Calculated results with some random noise added

| Crystal | System | Method | Thermodynamic +2/0 level above the valence band [eV] |
|---|---|---|---|
| monoclinic HfO2 | N on O's site next to interstitial Li | approximate HSE06 | 1.48 |